Q: What does ML-DFT (r2SCAN) give for the (110) surface plane of Ga7PdLa2 (#115)?
A: The surface energy σ is 0.99 J m⁻².

Task: estimate the ML-r2SCAN with HSE06 band edges result for a La substitutional on Ba (La_Ba) in Ta2Sr2RaBaN6 (#1) (at the allowed chemical potentials that minimize its formation energy) (remark: further charges may be stable).
Answer: defect formation energy at mid-gap -0.64 eV

Q: What does ML-HSE06+SOC give for the In0.5Al0.0625Ga0.4375As/Si heterojunction, strained to Si (110) (remark: this method failed a lab check)?
A: The Ec(second layer) - Ec(first layer) is 0.08 eV.

Q: What does ML-DFT (r2SCAN) give for Ag3Ca2GeSi4 (#115)?
A: The ħω_p is 4.25 eV.

Task: estimate the ML-r2SCAN+rVV10 result for C15H14AuCl2NS2 (C2/c).
Answer: estimated energy band gap 2.26 eV

Task: estimate the ML-DFT (r2SCAN) result for amorphous Se-As-Sb-Co (31 at.% As, 23 at.% Sb and 10 at.% Co, balance Se) (remark: a learned potential made the glass).
Answer: εs 21.9

Q: What does ML-r2SCAN+rVV10 with HSE06 band edges give for a film of Pb2O3(10-1) on BeSe(110), coincidence cell 2?
A: The Ev(film) - Ev(substrate) is -0.82 eV.

Task: estimate the ML-r2SCAN with HSE06's shift result for amorphous silicon germanium barium oxide (Si0.89Ge0.07Ba0.04O1.96) (remark: a learned potential made the glass; this method failed a lab check).
Answer: estimated Eg (Tauc) 6.44 eV

Task: estimate the ML-r2SCAN+rVV10 result for the Pd(110)/SnS monolayer contact.
Answer: unrelaxed work of separation W_sep 3.01 J m⁻²

Q: What does ML-r2SCAN+rVV10 give for F-43m YPtSb(110) on P4mm BaTiO3(100) (remark: this method failed a lab check)?
A: The ideal work of separation (W_sep) is 1.45 J m⁻².

Task: estimate the ML-DFT (r2SCAN) result for Fe4MnNSe4 (#13).
Answer: estimated energy band gap 0.24 eV

Task: estimate the ML-r2SCAN with HSE06 band edges result for a Sn substitutional on Sb (Sn_Sb) in Cu3SbSe3 (#62) (at the allowed chemical potentials that minimize its formation energy) (remark: further charges may be stable).
Answer: defect formation energy at mid-gap 0.28 eV

Q: What does ML-r2SCAN+rVV10 give for AmKSiS4 (#4) (temperature: 300 K)?
A: The monoisotopic lattice thermal conductivity is 0.87 W m-1 K-1.

Q: What does ML-r2SCAN+rVV10 with HSE06 band edges give for Tl(0001)/antifluorite-structured Li2O(110)?
A: The φBn is 3.53 eV.

Task: estimate the ML-hybrid DFT (HSE06) result for Al on P's site in Al7BP8 (Cm) (remark: further charges may be stable).
Answer: acceptor ionization energy (0/−1) 1.46 eV

Task: estimate the ML-DFT (r2SCAN) result for amorphous Al60Ti25Ta10As5 oxide (remark: a learned potential made the glass).
Answer: ΔEf -3.00 eV/atom

Task: estimate the ML-r2SCAN with HSE06 band edges result for H in an interstitial position (H_i) in NaBi3O10P2 (#1) (remark: further charges may be stable).
Answer: transition level ε(+1/0) measured from the VBM 3.51 eV

Task: estimate the ML-HSE06+D3 result for Sn2Cu4Zn2MnSe8S2 (#12).
Answer: estimated energy band gap 0.23 eV

Q: What does ML-DFT (r2SCAN) give for amorphous SiO2/HfO2 with a mixed-oxide dipole layer (75% P, 25% B) (remark: a learned potential made the glass; this method failed a lab check; the HfO2 is largely crystalline)?
A: The threshold voltage shift ΔVth is -0.428 V.

Task: estimate the ML-DFT (r2SCAN) result for HgFrF3 (#221).
Answer: εs 11.7

Q: What does ML-r2SCAN+rVV10 give for Na2S(111)/SnO2(100) (remark: this method failed a lab check)?
A: The ideal work of separation (W_sep) is 0.42 J m⁻².

Task: estimate the ML-RPBE result for the (001) surface plane of Mg4Al4GaSi6Pd (#25).
Answer: H adsorption energy (RPBE) -0.04 eV

Q: What does ML-r2SCAN with HSE06 band edges give for a Mg substitutional on Al (Mg_Al) in AlScCO (#186) (remark: further charges may be stable)?
A: The acceptor ionization energy (0/−1) is 0.14 eV.

Task: estimate the ML-r2SCAN+rVV10 with HSE06 band edges result for a film of Cs2PtC2(11-20) on CoSb3(110).
Answer: Ev(film) - Ev(substrate) -0.48 eV

Q: What does ML-HSE06+D3 give for Rb2TeSO (#36)?
A: The estimated energy band gap is 2.07 eV.

Q: What does ML-r2SCAN+rVV10 give for the (10-12) surface plane of ZrTlNaCl6 (#163)?
A: The valence band maximum below the vacuum level is 7.22 eV.

Q: What does ML-hybrid DFT (HSE06) give for an Ag antisite on the Na site (Ag_Na) in KNaAg2S2 (#44) (remark: further charges may be stable)?
A: The acceptor ionization energy (0/−1) is 1.65 eV.

Task: estimate the ML-r2SCAN with HSE06's shift result for amorphous niobium silicon germanium oxide (Si/(Nb+Si+Ge) = 0.31, Ge/(Nb+Si+Ge) = 0.17) (remark: a learned potential made the glass; this method failed a lab check).
Answer: estimated Eg (Tauc) 4.53 eV

Q: What does ML-r2SCAN with HSE06's shift give for amorphous tellurium calcium oxide (Ca/(Te+Ca) = 0.36) (remark: a learned potential made the glass; this method failed a lab check)?
A: The estimated Eg (Tauc) is 3.81 eV.

Task: estimate the ML-DFT (r2SCAN) result for the (01-15) surface plane of Al2HgS2 (#166) (from the bulk band edges).
Answer: valence band maximum below the vacuum level 5.67 eV

Task: estimate the ML-RPBE result for the (121) surface plane of BiScO3 (#62).
Answer: O adsorption energy (RPBE) 1.98 eV

Task: estimate the ML-DFT (r2SCAN) result for amorphous Se-Si-As (7 at.% Si and 3 at.% As, balance Se) (remark: a learned potential made the glass).
Answer: εs 7.7